Neural-network predictions for possibly hypothetical materials (not calculations).

With ML-DFT-r2SCAN, we obtain for RuInSn2 in Cmcm an imaginary part of the dielectric constant due to interband transitions at 1.25 eV of 21.9.